Source of all values: a machine-learned model estimating the named method's output, not calculations or measurements. Some random noise has been added.

ML-HSE06 puts the overall binding energy for a vacancy whose nearest neighbours include four Sb in germanium (remark: all defects neutral) at about 5.8 eV.
According to ML-HSE06, the total binding energy (neutral cluster relative to all its separate neutral parts, positive if bound) for the Al3InV complex in Si equals 5.04 eV.
If ML-HSE06 is used for an interstitial H atom bound to a vacancy with two Mg on neighbouring lattice sites in Ge (Fd-3m), the resulting trapping energy (energy released when the neutral cluster binds one more neutral interstitial) is about 1.54 eV.
The ML-HSE06 value of the interstitial trapping energy (energy before capture minus energy after, neutral charge states throughout) for the Cr_i defect bound to the vacancy-dopant cluster Ge3V in Si is 2.88 eV.
ML-HSE06 predicts the defect binding energy (pair and separate parts all uncharged, positive means bound) for a pair of adjacent defects in Si (Fd-3m) comprising N occupying one Si site and a substitutional Ag atom to be about 2.4 eV.
The total cluster binding energy that ML-HSE06 assigns to a dopant-vacancy complex of composition In3ZnV in Ge (remark: all defects neutral) is 4.3 eV.
The table lists the ML-HSE06 neutral-interstitial binding energy for Mo at an interstitial site attached to a vacancy whose nearest neighbours include one Be in silicon as 3.2 eV.
The short answer is that the ML-HSE06 pair stabilization energy (energy saved by combining two neutral defects into a neutral complex) for Au occupying one Ge site with one Ba atom in place of a host Si atom as its nearest neighbour in SiGe, ordered as zinc blende (the real alloy is random) is 1.8 eV.
According to ML-HSE06, the interstitial detachment energy (cost of moving the added interstitial far from the cluster, all species neutral) for the dopant-decorated vacancy Sb4V in Ge (Fd-3m) with one Ta atom in an interstitial position attached equals about 1.87 eV.
Here the neutral-state binding energy for H at an interstitial site with the Zr_Ge substitutional defect as its nearest neighbour in SiGe, ordered as zinc blende (the real alloy is random) is given by ML-HSE06 as 1.26 eV.
For the binding energy (energy released when two neutral defects form a neutral pair) for the H-on-Si substitution and the Fe-on-Si substitution in adjacent positions in the silicon lattice, the ML-HSE06 value is 1.4 eV.
For the nearest-neighbour pair of Na on the Ge sublattice and the Ag_i defect in germanium (remark: all defects neutral), we find the ML-HSE06 binding energy to be 2.7 eV.
For a system consisting of Si with the Ti-on-Si substitution sitting right next to Ga at a site normally held by Si, the ML-HSE06 pairing energy (isolated neutral defects minus neutral pair, positive if bound) is 0.1 eV.
Property: neutral-interstitial binding energy; system: a cluster of two Si substituted next to a vacancy in germanium with an interstitial Pt atom attached; ML-HSE06 value: about 4.8 eV.
In the case of a complex of a substitutional Cl atom and interstitial Zn at nearest-neighbour separation in Si, the neutral complex binding energy from ML-HSE06 is about 2.1 eV.
